Surrogate-model predictions

P63/mcm Ta5N6(10-10) on P-1 HfZrO4(001) [baddeleyite (001)] | ML-predicted r²SCAN+rVV10 (remark: this method failed a lab check: work of separation) | work of separation 2.93 J/m²
film of orthorhombic Nb<sub>3</sub>B<sub>4</sub> (001) on orthorhombic Fe<sub>3</sub>Al<sub>2</sub>Si<sub>4</sub> (021) | ML-predicted r²SCAN+rVV10 | work of separation 3.96 J/m²
film of tetragonal YSi<sub>2</sub> (001) on cubic NdTe (100) | ML-predicted r²SCAN+rVV10 | work of separation 1.22 J/m²
I4/mmm SrGa4(112) on P4/mmm Sr2Nb5O9(001) | ML-predicted r²SCAN+rVV10 | work of separation 0.87 J/m²
film of orthorhombic WTe<sub>2</sub> (001) on hexagonal Zr<sub>2</sub>N<sub>2</sub>S (0001) | ML-predicted r²SCAN+rVV10 (remark: this method failed a lab check: work of separation) | work of separation 0.59 J/m²
Pt (001) on a NaF (110) (rock salt type) substrate | ML-predicted r²SCAN+rVV10 (remark: this method failed a lab check: a work of adhesion's change between two substrates) | work of separation 0.66 J/m²
film of cubic SrPd<sub>2</sub> (100) on cubic SrF<sub>2</sub> (110) | ML-predicted r²SCAN+rVV10 (remark: this method failed a lab check: work of separation) | work of separation 0.78 J/m²
film of trigonal SiO<sub>2</sub> (10-10) on hexagonal Na<sub>3</sub>Sb (10-10) | ML-predicted r²SCAN+rVV10 | work of separation 1.35 J/m²
film of cubic TmAu (110) on orthorhombic Ni<sub>2</sub>Ge (100) | ML-predicted r²SCAN+rVV10 | work of separation 2.8 J/m²
film of cubic Pt (111) on rhombohedral RbHoS<sub>2</sub> (0001) | ML-predicted r²SCAN+rVV10 (remark: this method failed a lab check: work of separation) | work of separation 0.45 J/m²
film of orthorhombic Sr<sub>2</sub>GeSe<sub>4</sub> (100) on cubic LiAlGe (110) | ML-predicted r²SCAN+rVV10 | work of separation 0.68 J/m²
film of orthorhombic IrGe (011) on cubic Pt (100) | ML-predicted r²SCAN+rVV10 | work of separation 3.51 J/m²